According to ML-r2SCAN+rVV10 with HSE06 band edges, O on As's site in In2AsP (R3m) (in the growth that favours it most) (remark: further charges may be stable) has a formation energy in the +1 charge state with the Fermi level at the valence band maximum of 1.12 eV.
According to ML-r2SCAN with HSE06 band edges, F incorporated on the Se sublattice (F_Se) in IrSbSe (P2₁3, #198) (at the allowed chemical potentials that minimize its formation energy) (remark: further charges may be stable) has a formation energy in the +1 charge state with the Fermi level at the valence band maximum of 0.94 eV.
According to ML-r2SCAN with HSE06 band edges, C incorporated on the P sublattice (C_P) in Ca₃Al₂P₄ (C2/c, #15) (at the allowed chemical potentials that minimize its formation energy) (remark: further charges may be stable) has a formation energy in the +1 charge state with the Fermi level at the valence band maximum of 2.63 eV.
At the ML-r2SCAN+rVV10 with HSE06 band edges level, Cl incorporated on the S sublattice (Cl_S) in BaAg₂SnSeS₃ (P1, #1) (at the allowed chemical potentials that minimize its formation energy) (remark: further charges may be stable) shows a formation energy in the +1 charge state with the Fermi level at the valence band maximum of 1.22 eV.
At the ML-r2SCAN with HSE06 band edges level, a Sn vacancy defect (Vac_Sn) in SrSn₄O₉ (P6̄c2, #188) (at the allowed chemical potentials that minimize its formation energy) (remark: further charges may be stable) shows a formation energy in the +1 charge state with the Fermi level at the valence band maximum of 5.10 eV.
At the ML-r2SCAN+rVV10 with HSE06 band edges level, a Mo vacancy defect (Vac_Mo) in ordered W₀.₅Mo₀.₅Se₂ (P6̄m2, #187) (at the allowed chemical potentials that minimize its formation energy) (remark: further charges may be stable) shows a formation energy in the +1 charge state with the Fermi level at the valence band maximum of 3.68 eV.
At the ML-r2SCAN with HSE06 band edges level, Mg incorporated on the La sublattice (Mg_La) in SrLa₂O₄ (Fd3̄m, #227) (at the allowed chemical potentials that minimize its formation energy) (remark: further charges may be stable) shows a formation energy in the +1 charge state with the Fermi level at the valence band maximum of 1.91 eV.
According to ML-r2SCAN with HSE06 band edges, Sn on In's site in In6TeO12 (R-3) (in the growth that favours it most) (remark: further charges may be stable) has a formation energy in the +1 charge state with the Fermi level at the valence band maximum of -2.46 eV.